Predictions of a model fitted to DFT for known or invented materials (not first-principles results)

Formula	Space group	System	Method	Remark	Result
Pt	Fm-3m	dilute Mn solute	ML-r2SCAN	-	solution enthalpy referenced to the pure solute element -2.15 eV
a-SiO2/(V,Mo)O_x/a-HfO2 (V:Mo = 75:25 in the interlayer)	-	-	ML-r2SCAN	a learned potential made the glass; this method failed a lab check; the HfO2 is largely crystalline	threshold voltage shift ΔV_th -0.239 V
MgIn2SnP4	I-42m, #121	(001)-oriented surface	ML-RPBE	-	DFT (RPBE) adsorption energy for N* 0.66 eV
Ba3Nb2TeRhAuO15	P-31c	-	ML-r2SCAN	-	K_0 89 GPa
I solute in hcp Co at 600 K	-	-	ML-r2SCAN	-	ΔG_seg (bulk → GB) -1.16 eV
TlIn2S3Ni	Cm, #8	(010)-oriented surface	ML-r2SCAN	-	surface energy 0.45 J/m^2
Sr2ZnO3	Immm, #71	Pd_Zn	ML-r2SCAN with HSE06 band edges	further charges may be stable	(0/−1) level relative to the valence band maximum 2.43 eV
Ta3C2	P-3m1, #164	-	ML-r2SCAN	-	ħω_p 4.50 eV
DyWN2	P63/mmc, #194	(11-20)-oriented surface	ML-r2SCAN	-	work function Φ 3.07 eV
C18H13F2P3OS	P-1, #2	-	ML-r2SCAN+rVV10	-	predicted E_gap 3.18 eV
Pb2AlPaO6	R3	interstitial O	ML-HSE06	further charges may be stable	(+1/0) level relative to the valence band maximum 0.52 eV
InNb7	Im-3m	neutral Nb vacancy, Nb-rich	ML-r2SCAN	-	formation energy E_f 2.29 eV
Y2FeSb8	P4/mmm	-	ML-r2SCAN	-	G 22.2 GPa
IrSb2	P21/c	Te on Sb's site	ML-DD-RSH-CAM	further charges may be stable	(0/−1) level relative to the valence band maximum 0.57 eV
SrSnO3/LaIn0.5Lu0.5O3 on KTaO3(001)	-	-	an ML model of a dielectric-dependent hybrid + spin-orbit coupling	this method failed a lab check	conduction band offset E_c(LaIn0.5Lu0.5O3) − E_c(SrSnO3) 2.67 eV
In4GeS4	Pa-3	-	ML-r2SCAN	-	clamped-ion dielectric permittivity ε(∞) 7.46
film of Ag3Sn on germanium(110)	-	-	ML-r2SCAN with HSE06 band edges	this method failed a lab check	E_c − E_F at the interface 0.65 eV
nickel(111) coating on β-NaFeO2-structured lithium gallate (100)	-	-	ML-r2SCAN+rVV10 with HSE06 band edges	-	E_c − E_F at the interface 1.85 eV
Na3Mn2ZrSe6	R3m, #160	-	ML-HSE06	-	predicted E_gap 0.00 eV
TiH2 on c-BN(110)	-	-	ML-r2SCAN with HSE06 band edges	this method failed a lab check	E_c − E_F at the interface 3.25 eV
amorphous Ti73Si27	-	-	ML-r2SCAN	a learned potential made the glass; the modulus is about 15% above a fully relaxed glass's	Young's modulus of elasticity 140 GPa
Ca2Pt5B4	Fmmm	-	ML-r2SCAN	-	predicted E_gap 0.00 eV
C10H10N4O2S2	Ia-3, #206	-	ML-r2SCAN	-	K_0 13.7 GPa